Task: estimate the ML-r2SCAN+rVV10 result for monoclinic BiLaCa6Sb4 (#8) (at T = 300 K).
Answer: frequency at 90% cumulative lattice thermal conductivity 91 cm⁻¹

Q: What does ML-r2SCAN+U give for trigonal Ga2MnF9 (#162) (at T = 300 K)?
A: The frequency at 90% cumulative lattice thermal conductivity is 216 cm⁻¹.

Q: What does ML-r2SCAN give for CaScAlAs2Se2S5 (R3m) (at 300 K)?
A: The frequency at 90% cumulative lattice thermal conductivity is 145 cm⁻¹.

Task: estimate the ML-r2SCAN result for orthorhombic GdBaLiS3 (#63) (at T = 300 K).
Answer: frequency at 90% cumulative lattice thermal conductivity 140 cm⁻¹

Q: What does ML-r2SCAN give for rhombohedral SmTb2As3O9 (#160) (at T = 300 K)?
A: The frequency at 90% cumulative lattice thermal conductivity is 97 cm⁻¹.

Q: What does ML-r2SCAN+rVV10 give for orthorhombic CdMgBaP2 (#36) (at T = 300 K)?
A: The frequency at 90% cumulative lattice thermal conductivity is 121 cm⁻¹.

Task: estimate the ML-r2SCAN+U result for rhombohedral SnMnSc2O6 (#146) (at T = 300 K).
Answer: frequency at 90% cumulative lattice thermal conductivity 171 cm⁻¹

Task: estimate the ML-r2SCAN+rVV10 result for orthorhombic UP2S7 (#70) (at T = 300 K).
Answer: frequency at 90% cumulative lattice thermal conductivity 57 cm⁻¹

Q: What does ML-r2SCAN+rVV10 give for orthorhombic Mn2BaS3 (#26) (at T = 300 K)?
A: The frequency at 90% cumulative lattice thermal conductivity is 153 cm⁻¹.

Q: What does ML-r2SCAN give for Mg2Sn2As3P (C2/c) (at 300 K)?
A: The frequency at 90% cumulative lattice thermal conductivity is 86 cm⁻¹.

Q: What does ML-r2SCAN+U give for rhombohedral Mn2HgF6 (#148) (at T = 300 K)?
A: The frequency at 90% cumulative lattice thermal conductivity is 151 cm⁻¹.

Q: What does ML-r2SCAN give for monoclinic Al2Ag2Se3S (#5) (at T = 300 K)?
A: The frequency at 90% cumulative lattice thermal conductivity is 171 cm⁻¹.